Estimated by a model fitted to DFT

Calculations on Tm (101̄1) grown on Al (100) with surrogate r2SCAN+rVV10 yield an interface separation energy of 2.67 J m⁻². With surrogate r2SCAN+rVV10, we obtain for Au (110) grown on CaCl₂ (110) (remark: this method failed a lab check: work of separation) an interface separation energy of 0.44 J m⁻². Calculations on P-421c Pd4S(001) on Pm-3m TmIn3(100) with surrogate r2SCAN+rVV10 yield an interface separation energy of 3.46 J m⁻². Calculations on YB₁₂ (111) grown on Te₂O₅ (100) with surrogate r2SCAN+rVV10 (remark: this method failed a lab check: work of separation) yield an interface separation energy of 2.53 J m⁻². Calculations on Pm-3m FeNi3(100) on R-3c LaCuO3(01-12) with surrogate r2SCAN+rVV10 yield an interface separation energy of 4.38 J m⁻². With surrogate r2SCAN+rVV10, we obtain for Ti₅Si₄ (100) grown on Ca (111) an interface separation energy of 2.05 J m⁻². Calculations on Pm-3m YbHg(110) on P63mc GaN(11-20) with surrogate r2SCAN+rVV10 (remark: this method failed a lab check: work of separation) yield an interface separation energy of 1.63 J m⁻². With surrogate r2SCAN+rVV10, we obtain for RuB₂ (110) grown on ZnGa₂S₄ (100) (remark: this method failed a lab check: work of separation) an interface separation energy of 1.09 J m⁻².